formula  space group  theory  remark  result
Li(110) on K-ended KMgF3(001) (cubic perovskite structure)  -  ML-r2SCAN+rVV10  this method failed a lab check  work of interfacial separation per unit area 0.29 J m-2
MgSrMn3O8  R-3m  ML-r2SCAN+U  without LO-TO splitting  top zone-centre optical mode 688 cm⁻¹